Estimates, from a fitted model

Each compound, then its ML-estimated work function [electron volts]
MnC5NO5: 5.23
Pm-3m LaB5.1765Pt0.9135: 3.54
Sm0.3Y0.7: 2.94
Sc2Cu: 3.29
PSe2: 5.03
Cu3BiSe3: 4.80
Mn3Te4: 4.82
Ni2Ge: 4.84